Predictions of a model fitted to DFT for real and hypothetical materials.

Calculations on a neutral tantalum monovacancy in TaVO₅ in Pnma, no. 62 (tantalum chemical potential at its upper limit) with ML-r²SCAN yield a formation energy of 15.8 eV. With ML-r²SCAN, we obtain for Ti2Cu4Sn3Te12 in P1 a shear modulus of 16 GPa. With ML-r2SCAN+rVV10, we obtain for PtS₂Cl₈ in P2₁/c, no. 14 a mean electron effective mass of 3 m_e. With ML-r²SCAN, we obtain for Ba₃P₁₄ in P2₁/c, no. 14 a mean lattice thermal conductivity with one isotope of each element at 300 K by the Boltzmann equation in r2SCAN of 0.6 W/(m K).